La6Rh5 (P-31c, #163) was studied in ML-DFT (r2SCAN), where its Drude plasma energy ħΩ_p equals 2.8 eV.